{"compound": "Y3LiGeSe7", "space_group": "P63", "system": "Sb on Ge's site", "method": "ML-DFT-HSE06", "remark": "further charges may be stable", "(-1/0) level relative to the valence band maximum [eV]": 1.57}
{"compound": "SnSi3", "space_group": "P-4m2", "system": "In on Sn's site", "method": "ML-r2SCAN with HSE06 band edges", "remark": "further charges may be stable", "(-1/0) level relative to the valence band maximum [eV]": 0.02}
{"compound": "K2TiO3", "space_group": "Cmcm", "system": "Sm on Ti's site", "method": "ML-DFT-HSE06", "remark": "further charges may be stable; 4f levels left out", "(-1/0) level relative to the valence band maximum [eV]": 1.44}
{"compound": "olivine-type Ca2SiSe4", "system": "substitutional P on the Si site (P_Si)", "method": "ML-DD-RSH-CAM", "remark": "further charges may be stable", "(-1/0) level relative to the valence band maximum [eV]": 2.94}